Neural-network predictions for possibly hypothetical materials

formula & functional & remark & result \\
\hline
ZrNCl monolayer/HfTe2 interface & ML-r2SCAN+rVV10 & - & unrelaxed interfacial cleavage energy 0.20 J m-2 \\
glassy Hf–Fe–H (70 at.% Hf, 17 at.% Fe and 13 at.% H, 2.330 g/cm3) & ML-r2SCAN & a learned potential made the glass & static relative permittivity εr 17.0 \\